Values estimated by a neural network for materials that may not exist (not first-principles results).

With ML-r2SCAN+rVV10 shifted to the HSE06 gap, we obtain for Br8 Ca2 K1 Tb1 (space group No. 13) an index of refraction n for 589 nm light of 1.8.
Calculations on C2H8N2O2Zn2 (space group No. 1) with ML-r2SCAN+rVV10 shifted to the HSE06 gap yield an index of refraction n for 589 nm light of 1.7.
Calculations on Bi1 K1 Li2 (space group No. 225) with ML-r2SCAN+rVV10 shifted to the HSE06 gap yield an index of refraction n for 589 nm light of 3.6.
With ML-r2SCAN+U shifted to the HSE06 gap, we obtain for F6 Li1 Mn1 Ti1 (space group No. 150) an index of refraction n for 589 nm light of 1.5.